Estimates for ideal, clean interfaces

Compound & Theory & Remark & Interfacial work of separation [J/m²] \\
\hline
cubic GaSb(111)A on rhombohedral Ca$_2$AsI(0001) & surrogate r2SCAN+rVV10 & - & 0.5 \\
cubic KZnF$_3$(110) on cubic GaP(110) & surrogate r2SCAN+rVV10 & - & 0.94 \\
orthorhombic Fe$_3$C(010) on trigonal Sb$_2$Te(0001) & surrogate r2SCAN+rVV10 & - & 2.18 \\
Cmcm ZrGe2(021) on Fm-3m HgPo(110) & surrogate r2SCAN+rVV10 & - & 1.31 \\
rhombohedral KErTe$_2$(10-11) on cubic CaSe(100) & surrogate r2SCAN+rVV10 & - & 0.3 \\
monoclinic TaS$_3$(10-2) on tetragonal Sn(100) & surrogate r2SCAN+rVV10 & - & 0.36 \\
I41/amd Sn(110) on Fd-3m C(100) & surrogate r2SCAN+rVV10 & this method failed a lab check: work of separation & 3.15 \\
TiSi$_2$(010) (Fddd) on rhombohedral Sb$_2$Te$_3$(0001) & surrogate r2SCAN+rVV10 & this method failed a lab check: work of separation & 0.88 \\